Estimated by a model fitted to DFT

Within estimated HSE06, O-site Cl with an adjacent O vacancy, q = +1 in ZrSiO4 [I41/amd] (zircon-type) is found to have a kinetic barrier to long-range diffusion of 4.35 eV. Within ML-predicted r2SCAN, vacancy-mediated manganese diffusion in GaAs [F-43m] (zinc-blende, on Ga's site, paired with a vacancy of Ga, charge +1) is found to have a migration barrier of 2.26 eV. Within ML-predicted r2SCAN, Ga interstitial carrying total charge +3 in C (diamond-cubic) is found to have an activation energy for migration of 2.36 eV.